Surrogate-model predictions

formula, symmetry, system, method, migration barrier [eV]
zinc-blende CdTe, F-43m, "diffusion of the Be_Cd-V_Cd complex, q = -2", ML-predicted r2SCAN, 1.56